| Compound | Symmetry | Case | Theory | Valence band maximum below the vacuum level [eV] |
|---|---|---|---|---|
| Na2HgGeTe4 | I-4 | (100) surface | ML-r²SCAN | 5.42 |
| YSnSe3 | P-31m | (2-1-12) surface | ML-r2SCAN+rVV10 | 5.60 |
| InCu$_4$Bi$_7$S$_{16}$(112) surface | I$\bar{4}$ | - | ML-r2SCAN+U | 5.31 |
| TiNb3S6 | R-3 | (0001) surface | ML-r2SCAN+U+rVV10 | 3.92 |
| TiMnCN | C2/c | (100) surface | ML-r2SCAN+rVV10 | 4.22 |
| CuAlGeTe$_4$(100) surface | I$\bar{4}$ | - | ML-r2SCAN+rVV10 | 4.96 |
| TlInW2O8 | P-3m1 | (10-11) surface | ML-r2SCAN+rVV10 | 7.41 |
| tetragonal AgAlAs4 | P4_1 | (210)-oriented surface | ML-r²SCAN | 5.09 |
| LaBi$_3$Se$_6$(101) surface | P2$_1$/m | - | ML-r2SCAN+rVV10 | 5.35 |
| LiScVO$_4$(010) surface | Cmcm | - | ML-r²SCAN | 4.40 |
| MgAs$_3$H$_8$(100) surface | Pmn2$_1$ | - | ML-r2SCAN+rVV10 | 5.12 |
| Li$_5$AlSi$_2$O$_8$(001) surface | P2$_1$ | - | ML-r²SCAN | 6.17 |